Crystal; Method; Remark; Young modulus [GPa]
amorphous Bi–Ge–Te (14 at.% Bi, 30 at.% Ge and 56 at.% Te); ML-r2SCAN+rVV10; a learned potential made the glass; 24.4
amorphous K73Y22Zr5 oxide; ML-r2SCAN+rVV10; a learned potential made the glass; 34.4
amorphous Ge–Te–Se (17 at.% Ge, 22 at.% Te and 61 at.% Se); ML-r2SCAN+rVV10; a learned potential made the glass; 14.9
amorphous Sb20Ge7S73; ML-r2SCAN+rVV10; a learned potential made the glass; 16.1
amorphous Si-La-Al-O-N (cation ratio Si:La:Al = 62:21:17, N/(N+O) = 0.27); ML-r2SCAN+rVV10; a learned potential made the glass; 107
amorphous Al–Se (15 at.% Al and 85 at.% Se); ML-r2SCAN+rVV10; a learned potential made the glass; 15.4
amorphous Hf0.74Zr0.17Bi0.09Ox; ML-r2SCAN+rVV10; a learned potential made the glass; 137
amorphous Ge0.46Zr0.27Nb0.19Si0.08Ox; ML-r2SCAN+rVV10; a learned potential made the glass; 70
amorphous Zr70Zn30 oxide; ML-r2SCAN+rVV10; a learned potential made the glass; 128
amorphous Hf0.47Si0.37In0.12Sn0.04Ox; ML-r2SCAN+rVV10; a learned potential made the glass; 104
amorphous Co–Fe–Ta–B (49 at.% Co, 23 at.% Fe, 10 at.% Ta and 18 at.% B); ML-r2SCAN; "a learned potential made the glass; the modulus is about 15% above a fully relaxed glass's"; 181
amorphous Al-Mg-O-N (cation ratio Al:Mg = 89:11, N/(N+O) = 0.33); ML-r2SCAN+rVV10; a learned potential made the glass; 179